Approximate values from a learned model for known or invented materials (not simulated directly).

Crystal & Space group & Case & Method & Remark & Result \\
\hline
MoZnO$_3$ & R3c & - & ML-r²SCAN, quasi-harmonic to first order & - & average linear CTE at room temperature (r2SCAN) 6.9 ppm/K \\
Sc3Ti6GeN8 & P-3m1 & - & ML-r2SCAN & - & estimated E$_{gap}$ 0.00 eV \\
cubic MgSe$_2$(100) deposited on cubic ScSe(100) & - & - & ML-r²SCAN+rVV10 & this method failed a lab check & work of separation per unit area 1.34 J m-2 \\
Zn$_2$MgO$_3$ & Cmc2$_1$ & - & ML-r2SCAN & - & E$_f$ -2.06 eV atom⁻¹ \\
PdCuSbS$_3$ & P2$_1$2$_1$2$_1$ & - & ML-r2SCAN & - & ε$_∞$ (r2SCAN) 16.7 \\
CuBa$_2$O$_2$F & R-3m & neutral vacancy on the fluorine sublattice, F-rich limit & ML-r2SCAN & - & formation energy E$_f$ 6.37 eV \\
Ti4Cr4Si2P & Cc & - & ML-r2SCAN & - & plasma frequency ω$_p$ 1.81 eV \\
MnIrSi3 & Pbcn & - & ML-r2SCAN & - & B$_0$ 199 GPa \\
hexagonal Nb$_2$AlC(0001) deposited on cubic MgSe(100) & - & - & ML-r²SCAN+rVV10 & this method failed a lab check & work of separation per unit area 1.79 J m-2 \\
ZnSrGe$_3$ & I4mm & - & ML-r2SCAN & - & plasma frequency ω$_p$ 6.24 eV \\
Al$_2$Cs$_2$Sb$_2$O$_7$ & P-3m1 & - & ML-r2SCAN & - & average electron effective mass 0.82 mₑ \\
Zn2SiAs2Se & P-1 & (01-1) surface, from the bulk band edges & ML-r²SCAN+rVV10 & - & ionization energy 5.32 eV \\
CuZn on amorphous ZrO$_2$ & - & - & ML-r2SCAN & a learned potential made the glass & ideal work of separation with unrelaxed surfaces 0.99 J m-2 \\
a-Ge$_{0.41}$Se$_{0.33}$As$_{0.26}$ & - & - & ML-r²SCAN+rVV10 & a learned potential made the glass & gravimetric density 4.82 g/cm^3 \\
SrGeN2 & I-42d & (110) surface & ML-r2SCAN & - & ionization energy 4.00 eV \\
a-Te$_{0.45}$Sb$_{0.31}$Ge$_{0.24}$ & - & - & ML-r²SCAN+D3 & a learned potential made the glass & estimated band gap excluding tail states 0.93 eV \\